Surrogate-model predictions

| formula | space group | system | theory | result |
|---|---|---|---|---|
| monoclinic HfO2 | - | Cd at a site normally held by Hf adjacent to the N_i defect | estimated HSE06 | charge-conserving binding energy for Cd_Hf(-2) + N_i(+1) → Cd_Hf–N_i(-1) 1.22 eV |
| silicon | - | Ag occupying one Si site directly beside the Ag_Si substitutional defect | estimated HSE06 | stabilization energy of the pair in Ag_Si(-1) + Ag_Si(-1) → Ag_Si–Ag_Si(-2) 1.55 eV |
| HfZrO4 | Pc | Na on Hf's site next to Sc on Zr's site, an ordered alloy | ML-HSE06 | charge-conserving binding energy for Na_Hf(-3) + Sc_Zr(-1) → Na_Hf–Sc_Zr(-4) -0.4 eV |
| θ-Al2O3 | - | Sn_Al substitution next to a Ni interstitial | ML-predicted HSE06 | energy released by the reaction Sn_Al(+1) + Ni_i(+2) → Sn_Al–Ni_i(+3) -1.23 eV |
| wurtzite GaN | P63mc | N_i interstitial beside P substituting for Ga | surrogate HSE06 | binding energy (positive if they attract) (P_Ga(0) + N_i(-1) → P_Ga–N_i(-1)) 2.53 eV |
| monoclinic gallium sesquioxide | - | interstitial vanadium atom next to Ca substituting for Ga | ML-predicted HSE06 hybrid DFT | E<sub>bind</sub> for neutral defects (energy cost of separating the pair) 3.88 eV |
| InGaZnO4 | P2/m | Hf occupying one In site next to a single W atom replacing Ga, an ordered alloy | surrogate HSE06 | complex binding energy with E_F at the conduction band's bottom -0.16 eV |
| wurtzite ZnO | - | vacancy of O next to interstitial Co | surrogate HSE06 | pair binding energy (v_O(+2) + Co_i(+1) → v_O–Co_i(+3)) -0.6 eV |
| wurtzite AlN | - | substitutional Ga on the Al sublattice paired with an extra, interstitial H atom | ML-estimated HSE06 | binding energy of the complex formed via Ga_Al(0) + H_i(+1) → Ga_Al–H_i(+1) 0.16 eV |
| bixbyite Y2O3 | - | nearest-neighbour pair of a single As atom replacing O and Fe substituting for Y | surrogate HSE06 | binding energy at E_F = mid-gap 1.57 eV |
| bixbyite In2O3 | - | In monovacancy adjacent to a single C atom replacing O | surrogate HSE06 | reaction energy gain for C_O(+4) + v_In(-1) → C_O–v_In(+3) 6.34 eV |
| bulk 2H-MoS2 | - | P substituting for S adjacent to Na at a site normally held by Mo | estimated HSE06 | pair binding energy at total charge -3 -0.41 eV |